Zr6Zn4NiPd24Pt (P-1), (001) face
functional: ML-LDA
E_vac − E_F: 5.00 eV

ordered GaTe0.75S0.25 (R3m)
functional: ML-r2SCAN+rVV10
remark: without LO-TO splitting
highest-frequency Γ mode without LO–TO splitting: 334 cm⁻¹